Rough figures, taken from calculations and perturbed at random.

The value we adopt for the approximate DFT (r2SCAN) activation energy of the diffusion coefficient of Zr migration by the vacancy mechanism in Ta (Im-3m, bcc, on Ta's site, paired with a vacancy of Ta) is about 3.4 eV.
For reference, the approximate DFT (r2SCAN) activation energy of the diffusion coefficient for diffusion of the Ti_{Ni}-v_{Ni} complex in nickel (Ni) is about 2.59 eV.
Approximate DFT (r2SCAN) puts the activation energy of the diffusion coefficient for Ge migration by the vacancy mechanism in Ru (P63/mmc, hcp, on Ru's site, paired with a vacancy of Ru) at 4.44 eV.
Within the approximate DFT (r2SCAN) approximation, the activation energy of the diffusion coefficient for diffusion of the Ta_{Ir}-v_{Ir} complex in iridium (Ir) takes the value 4.67 eV.
For reference, the approximate DFT (r2SCAN) activation energy of the diffusion coefficient for Mg migration by the vacancy mechanism in Au (Fm-3m, fcc, on Au's site, paired with a vacancy of Au) is 0.60 eV.
Checked the approximate DFT (r2SCAN) activation energy of the diffusion coefficient for diffusion of the Mo_{W}-v_{W} complex in tungsten (W) and got 5.75 eV.
For Mg migration by the vacancy mechanism in Ti (P63/mmc, hcp, on Ti's site, paired with a vacancy of Ti), we find the approximate DFT (r2SCAN) activation energy of the diffusion coefficient to be 3.1 eV.
